At the ML-r2SCAN with HSE06's shift level, amorphous La72Zr26Ti2 oxide (remark: a learned potential made the glass; this method failed a lab check) shows a predicted E_Tauc of 5.01 eV. According to ML-r2SCAN+rVV10, Mg5In3Sn4Cl21 in R-3 has a m_h of 5.0 m_e. At the ML-HSE06 hybrid DFT level, a vacancy on the Ga sublattice (V_Ga) in Ca3GaN3 in P4/mmm, no. 123 (remark: further charges may be stable) shows a (0/+1) donor level above the valence band of 0.90 eV. At the ML-r2SCAN+rVV10 level, monoclinic Sr2Ru3O10(10-1) deposited on cubic BeSe(110) (remark: this method failed a lab check) shows a work of separation (WoS) of 1.45 J/m^2. At the ML-r2SCAN+rVV10 level, melt-quenched amorphous (SiO2)0.57(ZnO)0.25(MgO)0.18 (remark: a learned potential made the glass) shows a density ρ of 3.07 g/cm³. At the ML-r2SCAN+D3 level, melt-quenched amorphous Ge24Si9Sb16S51 (at.%) (remark: a learned potential made the glass) shows a formation energy of -0.28 eV/atom. At the ML-r2SCAN+rVV10 level, a (10-14)-oriented surface of K3La3HfS8 in R-3m, no. 166 shows an IP of 5.02 eV. According to ML-G0W0 with spin-orbit coupling, CaMg2Be3As4 in R3m has a predicted bandgap of 1.45 eV. According to ML-r2SCAN+rVV10 with HSE06 band edges, monoclinic As2Se3(010) contacted by cubic TaN(100) (remark: this method failed a lab check) has an n-type barrier height of 1.15 eV. According to ML-r2SCAN meta-GGA, a (100)-oriented surface of Cu4Si5S in Pmmn, no. 59 has a r²SCAN ΔE_ads(C) of 3.05 eV. At the ML-r2SCAN meta-GGA level, amorphous As57Al32Y11 oxide (remark: a learned potential made the glass) shows a formation energy of -2.50 eV/atom. At the ML-r2SCAN+rVV10 level, melt-quenched amorphous (TiO2)0.857(Nb2O5)0.143 (remark: a learned potential made the glass) shows a density ρ of 4.14 g/cm³.